# Values estimated by a neural network for materials that may not exist (not calculations)

[ML-r2SCAN+rVV10] film of CuPd (110) on WSi2 (101) (remark: this method failed a lab check): interface separation energy = 3.79 J m⁻²
[ML-r2SCAN+rVV10] CuZn(110) on LiGaO2(100) (β-NaFeO2 structure) (remark: this method failed a lab check): interface separation energy = 1.58 J m⁻²